ML-r2SCAN+rVV10 predicts that a Mg₄GeTe₄S(210) slab (No. 82) has a specific surface energy of 0.44 J/m2.
ML-r2SCAN+rVV10 with HSE06 band edges gives KO (111) [Cmce] on top of InP (111)A [F4̄3m], coincidence cell 2 a valence band offset of KO with respect to InP of -0.56 eV.
an ML model of a dielectric-dependent hybrid with spin–orbit coupling predicts that the LaInO₃/SrₓPb₁₋ₓHfO₃ (x = 0.5) interface (substrate: Ba₀.₅Pb₀.₅Zr₀.₅Sn₀.₅O₃(001)) (remark: this method failed a lab check) has a conduction band offset of Sr₀.₅Pb₀.₅HfO₃ with respect to LaInO₃ of 0.09 eV.
ML-r2SCAN gives CoB₁₂IrPt₄ (No. 63) a bulk modulus of 260 GPa.
ML-r2SCAN gives Y6Zr18Ga3N11 (P4/mmm) an E_form of -1.31 eV atom⁻¹.
ML-HSE06 predicts that LiY₁₅In₁₅VO₄₈ (No. 1) has an estimated bandgap energy of 3.65 eV.
ML-r2SCAN+rVV10 with HSE06 band edges gives the Ir (001)–ZnTiO₃ (0001) interface an electron injection barrier of 2.30 eV.
ML-r2SCAN with HSE06's shift predicts that amorphous Sn47Zr43Ge10 oxide (remark: a learned potential made the glass; this method failed a lab check) has an estimated optical gap E_opt from Tauc extrapolation of 3.75 eV.
ML-r2SCAN+rVV10 with HSE06 band edges predicts that Al (110) [Fm3̄m]/NdCuS₂ (001) [P2₁/c] (remark: this method failed a lab check; 4f levels left out) has an electron injection barrier of 0.64 eV.
ML-r2SCAN predicts that TiNb₄Cr₅GaMo₅ (No. 123) has an estimated bandgap energy of 0.00 eV.
ML-r2SCAN+rVV10 gives the NiAl (110)–NaTaO₃ (001) interface (remark: this method failed a lab check) a W_sep of 1.01 J/m2.
ML-r2SCAN gives a-Si₀.₈₉Zr₀.₁₁O₀.₃₂N₁.₁₂ (remark: a learned potential made the glass) a static dielectric constant ε0 of 9.3.
ML-r2SCAN predicts that neutral Va_O in Zr₄ZnO₂ (No. 63) (O-rich) has an E_f of 5.80 eV.
ML-r2SCAN predicts that a BeGa₂S₄(100) slab (No. 82) (from the bulk band edges) has an IP of 7.21 eV.
ML-r2SCAN predicts that NaCu3Hf2O6 (P4/mmm) has an elastic shear modulus of 42.7 GPa.
ML-r2SCAN gives Ca2ScPd2 (P4/mbm) an E_form of -0.59 eV atom⁻¹.